Machine-learning estimates, not calculations

orthorhombic BiVO4(010)/trigonal BaZnO2(10-10) stack by surrogate r2SCAN+rVV10 => work of separation 0.95 J/m²
I-42m Cu2ZnGeSe4(001) on I41/a BaWO4(001) by surrogate r2SCAN+rVV10 => work of separation 0.56 J/m²
cubic Rb2PbCl6(110)/orthorhombic ScAlO3(100) stack by surrogate r2SCAN+rVV10 => work of separation 0.45 J/m²
tetragonal Nb5Se4(110)/zinc-blende BN(110) stack by surrogate r2SCAN+rVV10 (remark: this method failed a lab check: work of separation) => work of separation 0.85 J/m²
CrB-type NiB(010)/cubic ScPtSb(110) stack by surrogate r2SCAN+rVV10 (remark: this method failed a lab check: work of separation) => work of separation 2.11 J/m²
tetragonal CuAl2(101)/hexagonal Ti(0001) stack by surrogate r2SCAN+rVV10 => work of separation 3.6 J/m²
cubic YSe(100)/face-centered cubic Au(111) stack by surrogate r2SCAN+rVV10 => work of separation 2.01 J/m²
C2/m TaAs2(20-1) on Pm-3m CsPbF3(100) by surrogate r2SCAN+rVV10 (remark: this method failed a lab check: work of separation) => work of separation 0.46 J/m²
CrSi2-type TaGe2(10-10)/monoclinic LaNbO4(110) stack by surrogate r2SCAN+rVV10 (remark: this method failed a lab check: work of separation) => work of separation 1.56 J/m²
Fm-3m LiF(100) on P4/nmm NaMgAs(001) by surrogate r2SCAN+rVV10 => work of separation 0.35 J/m²
Im-3m Ir3Ge7(100) on Fm-3m NbN(100) by surrogate r2SCAN+rVV10 => work of separation 1.83 J/m²
full-Heusler Co2MnAl(111)/tetragonal CdAs2(100) stack by surrogate r2SCAN+rVV10 (remark: this method failed a lab check: work of separation) => work of separation 2.48 J/m²
pyroxene-type BiGaO3(010)/ε-GaSe(0001) stack by surrogate r2SCAN+rVV10 => work of separation 0.24 J/m²
fcc Cu(100)/cubic TmAu(100) stack by surrogate r2SCAN+rVV10 => work of separation 3.07 J/m²
Pm-3m YMg(110) on Fm-3m Li3Sb(110) by surrogate r2SCAN+rVV10 (remark: this method failed a lab check: work of separation) => work of separation 1.32 J/m²
hexagonal GaN(10-10)/orthorhombic YAlO3(110) stack by surrogate r2SCAN+rVV10 => work of separation 2.12 J/m²
Pm-3m HfRu(111) on Cc Cu2SnS3(010) by surrogate r2SCAN+rVV10 (remark: this method failed a lab check: work of separation) => work of separation 3.17 J/m²
orthorhombic NiSi(001)/body-centered cubic Ta(110) stack by surrogate r2SCAN+rVV10 => work of separation 4.28 J/m²
α-B6O(10-11)/zircon TbVO4(110) stack by surrogate r2SCAN+rVV10 => work of separation 2.15 J/m²
P63/mmc Zr2InN(0001) on Pm-3m CoAl(110) by surrogate r2SCAN+rVV10 => work of separation 4.33 J/m²
L12 ScRh3(110)/tetragonal Pd4Se(110) stack by surrogate r2SCAN+rVV10 => work of separation 4.23 J/m²
Al(001)/LiYF4(101) stack by surrogate r2SCAN+rVV10 (remark: this method failed a lab check: a work of adhesion's change between two substrates) => work of separation 0.38 J/m²
Fm-3m NaBr(110) on Fd-3m MgAl2O4(100) by surrogate r2SCAN+rVV10 => work of separation 0.87 J/m²
ReO3-type ScF3(110)/trigonal Cs2PtC2(10-10) stack by surrogate r2SCAN+rVV10 => work of separation 0.42 J/m²